Surrogate-model predictions

When Pm-3m TiIr3(110) on Fddd BaAu2P4(001) is calculated with ML-estimated r²SCAN+rVV10 (remark: this method failed a lab check: work of separation), the work of separation is 3.5 J/m².
We ran ML-estimated r²SCAN+rVV10 on Ag2BaS2(10-11) [P-3m1] on FeAs2(101) [Pnnm] and found that its work of separation is 0.8 J/m².